Values estimated by a neural network for materials that may not exist

## Cu6 La2 Ni1 (Amm2, #38)
ML-r²SCAN results
permittivity at 633 nm (ε1): -6

## Mg1 Ni9 Zr2 (P4/mmm, #123)
ML-r²SCAN results
permittivity at 633 nm (ε1): -2